Output of a DFT surrogate for real and hypothetical materials (not simulated directly).

[ML-r²SCAN with HSE06 band edges] Pt5Ga3/Si(110) stack, with interfacial Be (remark: this method failed a lab check): n-type Schottky barrier height = 0.7 eV
[ML-DFT-r2SCAN] GdIrAs2O8(100) surface (Immm): E_vac − E_VBM = 5.8 eV
[ML-DFT-r2SCAN] CaZnO2(102) surface (Pnma): E_vac − E_VBM = 4.4 eV
[ML-DFT-r2SCAN] NiPdZn2 (P4/mmm): predicted bandgap energy = 0.0 eV
[ML-r²SCAN+rVV10 with HSE06 band edges] cubic InP(110) covered by monoclinic LuNbO4(010): E_v(film) - E_v(substrate) = -3.2 eV
[ML-r²SCAN+rVV10] Sr9Zn3Sn4SO3 (P31c): E_f = -1.5 eV atom⁻¹
[ML-DFT-r2SCAN] Tl2SrTe2 (P4/nmm), at 300 K: isotopically pure lattice thermal conductivity = 0.6 W m⁻¹ K⁻¹
[ML-r²SCAN+U] YBiCo2O6 (R3): m_e* = 1.4 m0